Approximate values from a learned model for real and hypothetical materials:

1. 4H-SiC (0001) contacted by HfPd3: ML-r²SCAN energy per unit interface area 1.66 J/m2
2. SiC (F-43m), N on C's site: ML-r²SCAN (remark: further charges may be stable) (0/+1) CTL above the VBM 2.18 eV
3. InP (001) contacted by ErS: ML-r²SCAN with HSE06 band edges (remark: this method failed a lab check; 4f levels left out) electron Schottky barrier 0.31 eV
4. Ta5Ga3B (P63/mcm): ML-r²SCAN direction-averaged coefficient of linear thermal expansion (CLTE) at 300 K 6.8 ×10⁻⁶ K⁻¹
5. La2SeTeF2 (#99), calculated at 300 K: ML-r²SCAN k_L (no isotope scattering) 3.13 W/mK
6. Cu14NbZr21Hf28 (#190): ML-r²SCAN bulk elastic modulus 114 GPa
7. ZrMgN2 (#8): ML-r²SCAN predicted VBM–CBM gap 1.48 eV
8. junction between In0.375Ga0.625As0.4375Sb0.5625 and AlxGa1−xSb (x = 0.1875) on InAs(001): ML-HSE06 with spin–orbit coupling (remark: this method failed a lab check) CBM of Al0.1875Ga0.8125Sb relative to In0.375Ga0.625As0.4375Sb0.5625 0.63 eV
9. CuHo3SiS7 (#173): ML-r²SCAN+rVV10 modulus of rigidity (G) 40.1 GPa
10. junction between BaHfxTi1−xO3 (x = 0.75) and BaxPb1−xHfO3 (x = 0.5) on BiScO3(001): an ML model of a dielectric-dependent hybrid with spin–orbit coupling (remark: this method failed a lab check) CBM of Ba0.5Pb0.5HfO3 relative to BaHf0.75Ti0.25O3 0.31 eV
11. film of Cccm SrGa2Te4 (010) on Immm Sr2PdO3 (001): ML-r²SCAN+rVV10 with HSE06 band edges VBM of SrGa2Te4 relative to Sr2PdO3 0.60 eV
12. amorphous Ga13Si3Te64S20: an ML model of a learned potential mass density 4.99 g cm⁻³
13. a-(Nb2O5)0.29(HfO2)0.452(SiO2)0.142(MgO)0.116: ML-r²SCAN+rVV10 (remark: a learned potential made the glass) Young's modulus 95 GPa
14. CrYK2P4Se10S4 (#2): ML-HSE predicted VBM–CBM gap 2.44 eV
15. Te4GeAs3 (#215): ML-r²SCAN bulk elastic modulus 35.9 GPa
16. GaN (0001) contacted by Mg2Er: ML-r²SCAN with HSE06 band edges (remark: this method failed a lab check; 4f levels left out) electron Schottky barrier 0.63 eV
17. Cu5Ga2UCsTe9 (#123): ML-r²SCAN+rVV10 bulk elastic modulus 34.6 GPa
18. Pb9Rb4 (#11), neutral lead vacancy (V_Pb), Pb-rich: ML-r²SCAN ΔE_f 0.68 eV
19. TiMnSi2 (Amm2): ML-GGA-PBEsol electrical resistivity at 300 K 66 μΩ-cm
20. Ti3USc2Se3O6 (#193): ML-r²SCAN predicted VBM–CBM gap 0.00 eV
21. a-(GeO2)0.698(TiO2)0.243(La2O3)0.058: an ML model of a learned potential mass density 3.94 g cm⁻³
22. double perovskite barium indium niobate, niobium-site tungsten (W_Nb): ML-r²SCAN with HSE06 band edges (remark: further charges may be stable) (-1/0) CTL above the VBM 4.45 eV
23. Ra3SiO4F2 (#11): ML-HSE predicted VBM–CBM gap 5.30 eV
24. B19 PtMo, Mo_Pt + Pt_Mo antisite pair, charge: 0: ML-r²SCAN site-exchange energy for two neighboring atoms 1.23 eV